PbTeO3 (lead tellurite) (P2_1/c) was studied in ML-r²SCAN shifted to the HSE06 gap, where its Δn(λ → ∞) equals 0.080.
46.3SrO–26.3TiO2–22.1ZnO–5.3Bi2O3 glass (mol%) was studied in ML-r²SCAN+rVV10 (remark: a learned potential made the glass), where its mean bond distance equals 2.299 Å.
CuZnGaTe3 (Cm) was studied in ML-r2SCAN, where its elastic modulus (E) equals 68 GPa.
Within ML-r2SCAN, W10O29 (P2/m) is found to have an elastic stiffness constant C11 of 362 GPa.
The (021) facet of Y3BiSe6 (Cmc2_1) (from the bulk band edges) was studied in ML-r²SCAN+rVV10, where its electron affinity (EA) equals 4.24 eV.
Within ML-r2SCAN, MgAg4In (F-43m) is found to have a phonon free energy at 200 K of -17.6 meV/atom.
Within ML-r2SCAN, MgZr3In4 (P4_2/nnm) is found to have a solar-weighted absorptance of an optically thick sample of 45.5 %.
Within ML-r²SCAN+rVV10 shifted to the HSE06 gap, Ca2Cd3S5 (I4/m) is found to have a birefringence Δn at 589 nm of 0.0180.